samarium oxysulfide (Sm2O2S) (space group P-3m1) was studied in ML-r2SCAN, where its hole mass (along c) equals 3.6 m_e.